bilayer CoI2 / ML-r2SCAN+rVV10 (remark: this method failed a lab check) / reversible work of separation per unit interface area 0.217 J m⁻²
1L-PtS2/Bi (01-12) / ML-r2SCAN+rVV10 with HSE06 band edges (remark: this method failed a lab check) / n-type Schottky barrier height 0.65 eV
V3Al on amorphous HfSiO4 / ML-r2SCAN (remark: a learned potential made the glass; this method failed a lab check) / effective work function 4.05 eV
Fe (110)/MgO (001) (rock salt structure) / ML-r2SCAN+rVV10 with HSE06 band edges / n-type Schottky barrier height 3.21 eV
BeSi2H10C4N6 (#156) / ML-r2SCAN+rVV10 / formation energy -0.37 eV/atom
amorphous S96Sc4 oxynitride with 35% N / ML-r2SCAN (remark: a learned potential made the glass) / per-atom formation energy -1.47 eV/atom
AgAuBr2 (#15) / ML-HSEsol / static εr 7.0
InGaP2 (110)/YIn3 interface / ML-r2SCAN with HSE06 band edges (remark: this method failed a lab check) / n-type Schottky barrier height 0.71 eV
PrNdTi2SiO9 (#12), vacancy on the Si sublattice / ML-r2SCAN with HSE06 band edges (remark: further charges may be stable; 4f levels left out) / trap level Et − Ev (0/+) 1.57 eV
TiZr2C3 (#164) / ML-r2SCAN+rVV10 / bulk modulus 241 GPa
amorphous Ti0.66La0.34Ox / ML-r2SCAN+rVV10 (remark: a learned potential made the glass) / tensile modulus 103 GPa
1L-SnSe/PtTe / ML-r2SCAN+rVV10 with HSE06 band edges (remark: this method failed a lab check) / n-type Schottky barrier height 1.23 eV
amorphous Ga0.64Si0.18Sn0.18Ox / ML-r2SCAN with HSE06's shift (remark: a learned potential made the glass; this method failed a lab check) / predicted optical gap E_opt from Tauc extrapolation 3.37 eV
SrNiTiS3 (#11), (103) surface plane / ML-r2SCAN / E_vac − EF 3.78 eV
OsHf deposited on a-Al2O3 / ML-r2SCAN (remark: a learned potential made the glass) / unrelaxed work of separation 3.30 J m⁻²
BaAu3Al2 (#62), (001) surface plane / ML-r2SCAN / E_vac − EF 3.29 eV
monolayer SnSe on graphite / ML-r2SCAN+rVV10 with HSE06 band edges (remark: this method failed a lab check) / n-type Schottky barrier height 1.34 eV
zirconium (#229), V at infinite dilution / ML-r2SCAN / heat of solution with respect to the pure elemental solute 0.52 eV
CuNi2CrO6 (#166) / ML-r2SCAN+U / bulk modulus 178 GPa
amorphous P–Te–Se–S (15 at.% P, 30 at.% Te, 27 at.% Se and 28 at.% S) / ML-r2SCAN+rVV10 (remark: a learned potential made the glass) / energy of formation ΔEf 0.03 eV/atom
GaAs/Al0.625Ga0.375As0.5625Sb0.4375 heterojunction on a (001) AlP0.6875Sb0.3125 substrate / ML-HSE06 with spin–orbit coupling (remark: this method failed a lab check) / Ec(second layer) - Ec(first layer) 0.31 eV
6H-SiC (0001)/Ti2Ga interface / ML-r2SCAN / specific interface energy γi 1.18 J m⁻²
Sr3Mn10V3O24 (#64) / ML-r2SCAN / predicted band gap 0.19 eV
La8Au3AsTe4 (#166) / ML-r2SCAN+rVV10 / predicted band gap 0.00 eV
Fe2AlSi2 (#123) / ML-r2SCAN / predicted band gap 0.00 eV
amorphous Si67Mg18Y15 oxide / ML-HSE06 (remark: a learned potential made the glass) / predicted energy gap including band tails 5.73 eV
Cs2GeBr5F (#2), (010) surface plane / ML-r2SCAN+rVV10 / ionization energy 6.40 eV
In0.5Ga0.5As0.9375Sb0.0625/InxAl1−xAs (x = 0.8125) heterojunction on a (110) MgS0.6875Se0.3125 substrate / ML-HSE06 with spin–orbit coupling (remark: this method failed a lab check) / Ec(second layer) - Ec(first layer) 0.07 eV
Fe3S5 (P1) / ML-r2SCAN+U (remark: without LO-TO splitting) / highest Γ-point phonon frequency 447 1/cm
Ga2CuSi2B3N8 (#60) / ML-r2SCAN / predicted band gap 2.36 eV
Ag2ZnPtS4 (#12) / ML-r2SCAN+rVV10 / hole effective mass mh* 0.86 m₀
GdSi on O-terminated diamond(111) / ML-r2SCAN / specific interface energy γi -5.65 J m⁻²